Formula, Theory, Remark, Result
"In0.6875Al0.3125As0.25P0.75–AlSb0.875As0.125 heterointerface, strained to InAs (001)", ML-HSE06 + SOC, this method failed a lab check, band offset VBM(In0.6875Al0.3125As0.25P0.75) − VBM(AlAs0.125Sb0.875) -0.38 eV
"AlP–In0.0625Al0.9375As0.4375Sb0.5625 heterointerface, strained to Al0.625Ga0.375As (001)", ML-HSE06 + SOC, this method failed a lab check, band offset VBM(AlP) − VBM(In0.0625Al0.9375As0.4375Sb0.5625) -1.25 eV
In0.125Ga0.875Sb/InAs on In0.75Al0.25As(001), ML-HSE06 + SOC, this method failed a lab check, band offset VBM(In0.125Ga0.875Sb) − VBM(InAs) 0.72 eV
"Ge0.25Si0.75–Ge0.125Si0.875 heterointerface, strained to Si0.5Ge0.5 (001)", ML-HSE06 + SOC, this method failed a lab check, band offset VBM(Si0.75Ge0.25) − VBM(Si0.875Ge0.125) 0.06 eV
"Al0.4375In0.5625As–InP heterointerface, strained to GaSb (001)", ML-HSE06 + SOC, this method failed a lab check, band offset VBM(In0.5625Al0.4375As) − VBM(InP) 0.15 eV
"Mg0.375Hg0.625Se–Hg0.4375Cd0.1875Mg0.375Se heterointerface, strained to GaSb (001)", ML-HSE06 + SOC, this method failed a lab check, band offset VBM(Hg0.625Mg0.375Se) − VBM(Hg0.4375Cd0.1875Mg0.375Se) 0.10 eV
"InSb0.0625As0.9375–In0.3125Ga0.6875As0.1875Sb0.8125 heterointerface, strained to InAs (001)", ML-HSE06 + SOC, this method failed a lab check, band offset VBM(InAs0.9375Sb0.0625) − VBM(In0.3125Ga0.6875As0.1875Sb0.8125) -0.50 eV
"Zn0.3125Mg0.6875S0.875Se0.125–Zn0.1875Mg0.8125S0.3125Se0.4375Te0.25 heterointerface, strained to MgS0.875Se0.125 (001)", ML-HSE06 + SOC, this method failed a lab check, band offset VBM(Zn0.3125Mg0.6875S0.875Se0.125) − VBM(Zn0.1875Mg0.8125S0.3125Se0.4375Te0.25) -1.08 eV
"In0.625Ga0.375As0.8125P0.1875–Hg0.3125Zn0.0625Cd0.625S heterointerface, strained to InP (001)", ML-HSE06 + SOC, this method failed a lab check, band offset VBM(In0.625Ga0.375As0.8125P0.1875) − VBM(Hg0.3125Zn0.0625Cd0.625S) 0.96 eV
"In0.25Al0.125Ga0.625N–GaN heterointerface, strained to Mg0.3125Zn0.6875O (10−10)", ML-HSE06 + SOC, this method failed a lab check, band offset VBM(In0.25Al0.125Ga0.625N) − VBM(GaN) 0.07 eV
"In0.1875Al0.0625Ga0.75As–In0.1875Al0.25Ga0.5625As0.75Sb0.25 heterointerface, strained to GaAs (001)", ML-HSE06 + SOC, this method failed a lab check, band offset VBM(In0.1875Al0.0625Ga0.75As) − VBM(In0.1875Al0.25Ga0.5625As0.75Sb0.25) -0.30 eV
"In0.4375Ga0.5625As0.6875Sb0.3125–Ga0.3125In0.6875As heterointerface, strained to InP (001)", ML-HSE06 + SOC, this method failed a lab check, band offset VBM(In0.4375Ga0.5625As0.6875Sb0.3125) − VBM(In0.6875Ga0.3125As) 0.33 eV
"Hg0.25Cd0.6875Mg0.0625Te–CdTe0.8125Se0.1875 heterointerface, strained to InAs0.3125Sb0.6875 (110)", ML-HSE06 + SOC, this method failed a lab check, band offset VBM(Hg0.25Cd0.6875Mg0.0625Te) − VBM(CdSe0.1875Te0.8125) 0.23 eV
"Hg0.9375Cd0.0625S–AlP0.25As0.75 heterointerface, strained to AlAs0.3125P0.6875 (001)", ML-HSE06 + SOC, this method failed a lab check, band offset VBM(Cd0.0625Hg0.9375S) − VBM(AlAs0.75P0.25) 0.09 eV
In0.3125Ga0.6875P/Al0.9375Ga0.0625P on In0.25Al0.75As(001), ML-HSE06 + SOC, this method failed a lab check, band offset VBM(In0.3125Ga0.6875P) − VBM(Al0.9375Ga0.0625P) 0.40 eV
Si0.84375Ge0.15625/Si0.3125Ge0.6875 on Si(001), ML-HSE06 + SOC, this method failed a lab check, band offset VBM(Si0.84375Ge0.15625) − VBM(Si0.3125Ge0.6875) -0.56 eV
"InP–InSb0.5625P0.4375 heterointerface, strained to GaSb (001)", ML-HSE06 + SOC, this method failed a lab check, band offset VBM(InP) − VBM(InP0.4375Sb0.5625) -0.63 eV
"Ge0.84375Si0.15625–Ge0.1875Si0.8125 heterointerface, strained to Si0.875Ge0.125 (001)", ML-HSE06 + SOC, this method failed a lab check, band offset VBM(Si0.15625Ge0.84375) − VBM(Si0.8125Ge0.1875) 0.69 eV
"Ga0.375In0.625P–InP heterointerface, strained to InP (001)", ML-HSE06 + SOC, this method failed a lab check, band offset VBM(In0.625Ga0.375P) − VBM(InP) 0.15 eV
"Ga0.5In0.5As–In0.8125Al0.1875As0.75P0.25 heterointerface, strained to GaAs0.9375P0.0625 (001)", ML-HSE06 + SOC, this method failed a lab check, band offset VBM(In0.5Ga0.5As) − VBM(In0.8125Al0.1875As0.75P0.25) 0.13 eV
"Ge0.90625Si0.09375–AlAs heterointerface, strained to GaAs (110)", ML-HSE06 + SOC, this method failed a lab check, band offset VBM(Si0.09375Ge0.90625) − VBM(AlAs) 1.21 eV
"Al0.0625In0.9375As–Al0.0625In0.9375P heterointerface, strained to AlAs0.6875Sb0.3125 (110)", ML-HSE06 + SOC, this method failed a lab check, band offset VBM(In0.9375Al0.0625As) − VBM(In0.9375Al0.0625P) 0.64 eV
"Ga0.875In0.125As–In0.25Al0.75As0.4375Sb0.5625 heterointerface, strained to GaAs0.75P0.25 (001)", ML-HSE06 + SOC, this method failed a lab check, band offset VBM(In0.125Ga0.875As) − VBM(In0.25Al0.75As0.4375Sb0.5625) -0.47 eV
In0.3125Al0.6875P/AlAs0.75Sb0.25 on GaAs(001), ML-HSE06 + SOC, this method failed a lab check, band offset VBM(In0.3125Al0.6875P) − VBM(AlAs0.75Sb0.25) -0.79 eV